{"formula": "melt-quenched amorphous SiYAlON (21 at.% Si, 10.9 at.% Y, 7 at.% Al, 45.2 at.% O and 15.9 at.% N)", "xc": "ML-r2SCAN with HSE06's shift", "remark": "a learned potential made the glass; this method failed a lab check", "estimated optical gap E_opt from Tauc extrapolation [eV]": 5.04}
{"formula": "amorphous Ta54Ti29La17 oxide", "xc": "ML-r2SCAN with HSE06's shift", "remark": "a learned potential made the glass; this method failed a lab check", "estimated optical gap E_opt from Tauc extrapolation [eV]": 4.41}
{"formula": "amorphous Ca80Si11W9 oxide", "xc": "ML-r2SCAN with HSE06's shift", "remark": "a learned potential made the glass; this method failed a lab check", "estimated optical gap E_opt from Tauc extrapolation [eV]": 4.54}
{"formula": "amorphous Ge9Se53Te38", "xc": "ML-r2SCAN with HSE06's shift", "remark": "a learned potential made the glass; this method failed a lab check", "estimated optical gap E_opt from Tauc extrapolation [eV]": 0.90}
{"formula": "melt-quenched amorphous zirconium yttrium lanthanum aluminum oxide (Y/(Zr+Y+La+Al) = 0.19, La/(Zr+Y+La+Al) = 0.14, Al/(Zr+Y+La+Al) = 0.09)", "xc": "ML-r2SCAN with HSE06's shift", "remark": "a learned potential made the glass; this method failed a lab check", "estimated optical gap E_opt from Tauc extrapolation [eV]": 5.26}
{"formula": "amorphous Mo44Na31Te25 oxide", "xc": "ML-r2SCAN with HSE06's shift", "remark": "a learned potential made the glass; this method failed a lab check", "estimated optical gap E_opt from Tauc extrapolation [eV]": 3.87}
{"formula": "melt-quenched amorphous hafnium titanium aluminum oxide (Ti/(Hf+Ti+Al) = 0.33, Al/(Hf+Ti+Al) = 0.25)", "xc": "ML-r2SCAN with HSE06's shift", "remark": "a learned potential made the glass; this method failed a lab check", "estimated optical gap E_opt from Tauc extrapolation [eV]": 4.28}
{"formula": "melt-quenched amorphous silicon potassium oxide (Si₀.₈₄K₀.₁₆O₁.₇₆)", "xc": "ML-r2SCAN with HSE06's shift", "remark": "a learned potential made the glass; this method failed a lab check", "estimated optical gap E_opt from Tauc extrapolation [eV]": 6.91}
{"formula": "melt-quenched amorphous silicon magnesium boron oxide (Si₀.₈₂Mg₀.₁₃B₀.₀₅O₁.₈₄₅)", "xc": "ML-r2SCAN with HSE06's shift", "remark": "a learned potential made the glass; this method failed a lab check", "estimated optical gap E_opt from Tauc extrapolation [eV]": 7.06}
{"formula": "amorphous Ti72Pb14Te14 oxide", "xc": "ML-r2SCAN with HSE06's shift", "remark": "a learned potential made the glass; this method failed a lab check", "estimated optical gap E_opt from Tauc extrapolation [eV]": 3.70}
{"formula": "melt-quenched amorphous Te-Sb-Se (8 at.% Sb and 8 at.% Se, balance Te)", "xc": "ML-r2SCAN with HSE06's shift", "remark": "a learned potential made the glass; this method failed a lab check", "estimated optical gap E_opt from Tauc extrapolation [eV]": 0.49}
{"formula": "melt-quenched amorphous Bi-Te-Se-Ga (28 at.% Te, 19 at.% Se and 12 at.% Ga, balance Bi)", "xc": "ML-r2SCAN with HSE06's shift", "remark": "a learned potential made the glass; this method failed a lab check", "estimated optical gap E_opt from Tauc extrapolation [eV]": 0.81}
{"formula": "amorphous Si24Ge25Te51", "xc": "ML-r2SCAN with HSE06's shift", "remark": "a learned potential made the glass; this method failed a lab check", "estimated optical gap E_opt from Tauc extrapolation [eV]": 0.75}
{"formula": "melt-quenched amorphous LaSiON (26 at.% La, 17.3 at.% Si, 22.7 at.% O and 34 at.% N)", "xc": "ML-r2SCAN with HSE06's shift", "remark": "a learned potential made the glass; this method failed a lab check", "estimated optical gap E_opt from Tauc extrapolation [eV]": 3.34}
{"formula": "melt-quenched amorphous BHfON (26.7 at.% B, 13.1 at.% Hf, 48.2 at.% O and 12 at.% N)", "xc": "ML-r2SCAN with HSE06's shift", "remark": "a learned potential made the glass; this method failed a lab check", "estimated optical gap E_opt from Tauc extrapolation [eV]": 4.74}
{"formula": "amorphous Si84Mo16 oxynitride with 46% N", "xc": "ML-r2SCAN with HSE06's shift", "remark": "a learned potential made the glass; this method failed a lab check", "estimated optical gap E_opt from Tauc extrapolation [eV]": 3.52}
{"formula": "melt-quenched amorphous Te-As-Ge (21 at.% As and 19 at.% Ge, balance Te)", "xc": "ML-r2SCAN with HSE06's shift", "remark": "a learned potential made the glass; this method failed a lab check", "estimated optical gap E_opt from Tauc extrapolation [eV]": 0.65}
{"formula": "melt-quenched amorphous boron barium oxide (Ba/(B+Ba) = 0.38)", "xc": "ML-r2SCAN with HSE06's shift", "remark": "a learned potential made the glass; this method failed a lab check", "estimated optical gap E_opt from Tauc extrapolation [eV]": 6.06}
{"formula": "melt-quenched amorphous In-Te-Sb-Sn (22 at.% Te, 8 at.% Sb and 5 at.% Sn, balance In)", "xc": "ML-r2SCAN with HSE06's shift", "remark": "a learned potential made the glass; this method failed a lab check", "estimated optical gap E_opt from Tauc extrapolation [eV]": 0.31}
{"formula": "amorphous Ge11As8Te55Se26", "xc": "ML-r2SCAN with HSE06's shift", "remark": "a learned potential made the glass; this method failed a lab check", "estimated optical gap E_opt from Tauc extrapolation [eV]": 0.81}
{"formula": "amorphous Zr52Fe48 oxide", "xc": "ML-r2SCAN with HSE06's shift", "remark": "a learned potential made the glass; this method failed a lab check", "estimated optical gap E_opt from Tauc extrapolation [eV]": 4.20}
{"formula": "amorphous Ge46Sb19P13Se22", "xc": "ML-r2SCAN with HSE06's shift", "remark": "a learned potential made the glass; this method failed a lab check", "estimated optical gap E_opt from Tauc extrapolation [eV]": 0.35}
{"formula": "amorphous Ta66Te34 oxide", "xc": "ML-r2SCAN with HSE06's shift", "remark": "a learned potential made the glass; this method failed a lab check", "estimated optical gap E_opt from Tauc extrapolation [eV]": 4.14}
{"formula": "melt-quenched amorphous lead boron silicon oxide (Pb₀.₈₃B₀.₁₁Si₀.₀₆O₁.₁₁₅)", "xc": "ML-r2SCAN with HSE06's shift", "remark": "a learned potential made the glass; this method failed a lab check", "estimated optical gap E_opt from Tauc extrapolation [eV]": 2.86}